# Predictions of a model fitted to DFT for real and hypothetical materials (not calculations)

At the ML-r2SCAN level, V12Ga4Ge2Sb3C6 in Cm, #8 shows an interband ε2 (0.75 eV) of 44.2.

At the ML-r2SCAN level, Hf7ZrAl2Co8 in I-4m2, #119 shows an interband ε2 (0.75 eV) of 31.1.

According to ML-r2SCAN, Zr2Sc4InCu11Ag2 in R-3, #148 has an interband ε2 (0.75 eV) of 60.

According to ML-r2SCAN, Zn2GeAsPd8W3 in P63mc, #186 has an interband ε2 (0.75 eV) of 52.